Estimates, from a fitted model

For AgS2Tl: ML-estimated energy gap ≈ 1.2 eV
At 300 K, BiMg2O6V has an ML-estimated band gap of 2.91 eV.
Te0.05Se2.95Mg2As6 shows an ML-estimated band gap of around 1.44 electron volts.
We study VCrMo0.3W0.7O7, whose ML-estimated energy gap is 2.4 eV.
-- ML-estimated band gap E_g of CsZr6Mn0.96Mg0.04I14 (Cmce, #64) is 0.06 eV
Bi6.4Ge1.6Se9 (space group R-3m, #166) is characterized by a room-temperature ML-estimated band gap E_g of 0.67 eV.
K2Li0.75Ag0.25InCl6 -> ML-estimated bandgap: 3.6 electron volts
ordered TiS1.5Se0.5 possesses an ML-estimated band gap of 1.0 electronvolts.